Rough figures, taken from calculations and perturbed at random.

Evaluating the metastable trap depth Ec − Et (0/-1) for the H interstitial (H(i)) in sphalerite ZnTe with approximate DFT-HSE06 gives about 1.1 eV.
When the complex formed by N on the O site and N on the O site (N(O)–N(O)) in α-quartz SiO2 (P3221, #154) (remark: the host may rearrange around N_O–N_O(0); N_O–N_O(0) may not be converged) is treated with approximate DFT-HSE06, the pairing energy (neutral defects, energy released on pairing) is about 1.68 eV.
As for AlAs/In0.25Al0.125Ga0.625P on AlAs0.8125P0.1875(001), the barrier height for electrons going from AlAs to In0.25Al0.125Ga0.625P with approximate HSE06 + spin-orbit coupling comes out at about 0.30 eV.
Within approximate r²SCAN+rVV10 with HSE06 band edges, the Schottky barrier height for electrons for a Ta(110) coating on TiO2-terminated BaTiO3(001) (cubic perovskite structure) comes to about -0.08 eV.
Next is Pt interstitial migration in zircon-type HfSiO4 (neutral charge state), where approximate DFT-r2SCAN puts the three-dimensional diffusion barrier (upper limit) at 2.4 eV.
Method: approximate r²SCAN (VASP, on a learned potential's structure, cutoff ev: 450, mesh ang: 32, semicore: True); property: segregation energy normalized by the number of defects; structure: a (10-11) GB in ruthenium decorated with C in void 1, in a supercell 2 times the size of the base cell; value: -1.05 eV.
The predicted diffusion activation energy for Ni migration by the vacancy mechanism in Ru (P63/mmc, hcp, on Ru's site, paired with a vacancy of Ru), using approximate DFT-r2SCAN, is 5.39 eV.
The approximate DFT-HSE06 data give the trap depth Ec − Et (+1/0) for the complex formed by N on the O site and Y on the Ge site (N(O)–Y(Ge)) in alpha-quartz GeO2 (P3121, #152) (remark: N_O–Y_Ge can rearrange into a lower defect; the host may rearrange around N_O–Y_Ge(+1)) as about 2.4 eV.
At the approximate HSE06 + spin-orbit coupling level, the barrier height for holes going from MgS0.1875Se0.8125 to InP for the junction between MgSSe (81.25% Se) and InP (substrate: InP(110)) is about -1.21 eV.
Note that the approximate DFT-r2SCAN metastable trap level Et − Ev (0/-1) for the complex formed by F on the O site and a Si-site vacancy (F(O)–V(Si)) in zircon-type HfSiO4 (remark: the host may rearrange around F_O–v_Si(0); F_O–v_Si can rearrange into a lower defect) is 1.7 eV.
For S on N's site next to Sc on Al's site in wurtzite AlN (P63mc), the approximate DFT-r2SCAN lowest energy found at a separation of 3.08 Å relative to the nearest-neighbor pair (charge state +1) is about -0.1 eV.
Evaluating the barrier height for electrons going from ZrSiO4 to InGaSb2 for P-4m2 InGaSb2(112) [zincblende (110)] on I41/amd ZrSiO4(110) with approximate r²SCAN+rVV10 with HSE06 band edges gives about -1.09 eV.
In this work, the energy at the top of the highest solute-atom jump for diffusion of O-site Cl via O vacancies in monoclinic ZrO2 (3+ charge state) at the approximate DFT-r2SCAN level is about 2.1 eV.
Note on the complex formed by the H interstitial and the H interstitial (H(i)–H(i)) in monoclinic ZrO2: trap level Et − Ev (+2/0) with approximate DFT-r2SCAN is about 2.37 eV.
In the case of the complex formed by the H interstitial and the H interstitial (H(i)–H(i)) in cubic CaF2, the pairing energy (neutral defects, energy released on pairing) from approximate DFT-HSE06 is about 3.93 eV.
The segregation energy from bulk Al0.25Ga0.75As that approximate DFT-HSE06 assigns to In in place of Al or Ga at the interface of Al0.25Ga0.75As on GaAs(001) (1.56×10¹⁴ per cm²) is -0.04 eV.
Approximate DFT-r2SCAN puts the energy barrier for three-dimensional migration for Hf interstitial migration in rock-salt MgO (2+ charge state, unpaired electrons: 2) (remark: If the spin changes on the way, to 0 unpaired electrons, the barrier in r2SCAN could be as low as 0.82 eV; If the spin changes on the way, to 0 unpaired electrons, the barrier in HSE06 could be as low as 0.78 eV) at about 2.27 eV.
